Rb3 S4 Ta1 has an ML-estimated band gap of approximately 2.9 eV.